# Values estimated by a neural network for real and hypothetical materials (not calculations)

We ran ML-r²SCAN on Hf5Sn3 on ZnO(000-1) and found that its interface energy is -3.24 J/m². When HfRh3/BP (110) is calculated with ML-r²SCAN, the interface energy is 1.02 J/m². We ran ML-r²SCAN on ScB2/AlAs (001) and found that its interface energy is 1.11 J/m². When Fe/GaSb (100) is calculated with ML-r²SCAN, the interface energy is 3.33 J/m².